A fitted model's guesses for materials that may not exist (not calculations).

## Ir(001) bonded to ζ-Fe2N-type V$_2$C(111)
ML-r2SCAN+rVV10 results
remark: this method failed a lab check
work of separation: 5.10 J/m2

## LaTiNi2Al2 (Cm)
ML-r²SCAN results
predicted electronic band gap: 0.00 eV